Surrogate-model predictions

At the estimated DFT-HSE06 level, the As_Hf–Be_Hf pair in hafnia (Pca2_1, No. 29) shows a complex binding energy ((As_Hf-Be_Hf)⁺ formed from As_Hf⁺ + Be_Hf⁰, isolated defects minus complex) of 0.92 eV.
According to ML-DFT-HSE06, Ga on Ge's site next to P on Si's site in zinc-blende SiGe (F-43m) (an ordered alloy) has a complex binding energy (EF at the CBM, isolated defects minus complex) of 0.63 eV.